Machine-learning estimates for materials that may not exist:

Within ML-r2SCAN meta-GGA, ScNiAl2 (space group P-3) is found to have a lowest plasma frequency of 2.49 eV.
Within ML-r2SCAN meta-GGA, tetragonal HoTiGe (space group P4/nmm, tetragonal) is found to have a lowest plasma frequency of 1.60 eV.